# Output of a DFT surrogate for real and hypothetical materials (not simulated directly)

Au in Ta at 850 K; ML-r²SCAN; free energy of segregation to grain boundaries: -0.5 eV
Ba2Al4BiPd12 (space group P4/mmm, tetragonal); ML-PBEsol with spin–orbit coupling; phonon-limited resistivity at 300 K: 23 μΩ cm
orthorhombic CaBr2(110) grown on orthorhombic CsS(101), coincidence cell 2; ML-r2SCAN+rVV10 (remark: this method failed a lab check); work of separation: 0.3 J/m²
ScMoN3 (space group P2_1/m, monoclinic), (001) slab, from the bulk band edges; ML-HSE; ionization energy: 6.9 eV
ScGaHfO5 (space group P-1, triclinic), oxygen on the scandium site (O_Sc); ML-DD-RSH-CAM (remark: further charges may be stable); transition level above valence band (+1/0): 2.4 eV
a-ScO1.09N0.27/Ge; ML-r2SCAN with hybrid band edges (remark: a learned potential made the glass; this method failed a lab check); electron barrier: 2.1 eV
a-Si–Sb–Te–Se–S (15 at.% Si, 17 at.% Sb, 36 at.% Te, 11 at.% Se and 21 at.% S); ML-HSE (remark: a learned potential made the glass); predicted gap without tail states: 1.9 eV
Pt3Sn(111) on top of Ni2B(112); ML-r2SCAN+rVV10 (remark: this method failed a lab check); work of separation: 3.5 J/m²
Al0.125Ga0.875Sb/Zn0.8125Cd0.1875Te on Zn0.375Cd0.625Te(001); ML-HSE06 with spin–orbit coupling (remark: this method failed a lab check); hole barrier from the first layer into the second: 0.7 eV
Pnma TiSi(210) on F-43m AlP(100); ML-r2SCAN+rVV10 with HSE06 band edges (remark: this method failed a lab check); electron barrier: 1.0 eV
Ag2PO3F (space group C2/c, monoclinic), carbon-for-oxygen substitution (C_O); ML-DD-RSH-CAM (remark: further charges may be stable); transition level above valence band (0/-1): 2.8 eV
Bi3SbSe6 (space group Pmc2_1, orthorhombic), antimony on the bismuth site (Sb_Bi), optimal growth conditions for forming the defect; ML-r2SCAN+rVV10 with HSE06 band edges (remark: further charges may be stable); formation energy with Fermi level in mid gap: 0.0 eV